Estimated by a model fitted to DFT

crystal	method	work of separation [J m⁻²]
tetragonal TiH2(101) covered by hexagonal ZrTe(10-10)	surrogate r2SCAN+rVV10	0.71
cubic Pd(111) covered by hexagonal WC(10-10)	surrogate r2SCAN+rVV10	4.31